Rough figures, taken from calculations and perturbed at random

bixbyite In2O3 (space group Ia-3), calcium at an indium site / approximate HSE06 / 0/-1 charge-state transition energy above the VBM: 0.82 eV
β-Ga2O3 (space group C2/m), Ge on Ga's site next to interstitial O / approximate HSE06 / thermodynamic +2/+1 level above the valence band: 1.28 eV
MgO (space group Fm-3m), H interstitial directly beside a single Na atom replacing Mg / approximate HSE06 / location of ε(0/-2) above the valence band edge: 5.57 eV
wurtzite GaN, vacant Ga site beside a Be atom occupying a Ga site / approximate HSE06 (remark: Be_Ga–v_Ga(+1) can rearrange into a lower defect; the host may rearrange around Be_Ga–v_Ga(+1); Be_Ga–v_Ga(0) can rearrange into a lower defect; Be_Ga–v_Ga can rearrange into a lower defect) / transition level above valence band (+1/0): 0.48 eV
diamond, first-neighbour pair formed by S at a site normally held by C and a single S atom replacing C / approximate HSE06 / (+2/+1) level measured from the valence band maximum: 3.38 eV
α-quartz SiO2, boron on the silicon site paired with phosphorus on the silicon site / approximate HSE06 / +1/0 level, VBM-referenced: 1.08 eV
o-HfO2 (space group Pca21), titanium in place of one hafnium atom beside substitutional aluminum on the hafnium sublattice / approximate HSE06 / transition level above valence band (-2/-3): 5.36 eV
monoclinic ZrO2 (space group P21/c), nearest-neighbour configuration of Cl occupying one O site and one Ta atom in place of a host Zr atom / approximate HSE06 / transition level above valence band (+1/0): 4.71 eV
α-Al2O3, single F atom replacing O and substitutional Mg on the Al site side by side / approximate HSE06 / thermodynamic charge transition level (0/-2) from the valence band: 8.25 eV
HfZrO4 (space group Pc), Al on Hf's site next to Ta on Hf's site, an ordered alloy / approximate HSE06 (remark: the host may rearrange around Al_Hf–Ta_Hf(+2)) / position of the +2/+1 level above the VBM: 0.42 eV
anatase TiO2 (space group I41/amd), Mg on Ti's site next to a vacancy of O / approximate HSE06 (remark: Mg_Ti–v_O(+2) is lower with its parts further apart; the host may rearrange around Mg_Ti–v_O(+2)) / +2/0 ionization level above the VBM: 1.51 eV
wurtzite AlN (space group P63mc), 1NN complex of Hf at a site normally held by Al with substitutional Zr on the Al site / approximate HSE06 / transition level above valence band (+2/+1): 4.14 eV
cubic BN, substitutional Be on the B site paired with substitutional C on the N site at nearest-neighbour distance / approximate HSE06 / (0/-1) level measured from the valence band maximum: 1.24 eV
bixbyite Sc2O3, Si on Sc's site / approximate HSE06 / ε(+1/-1) above the valence band maximum: 4.86 eV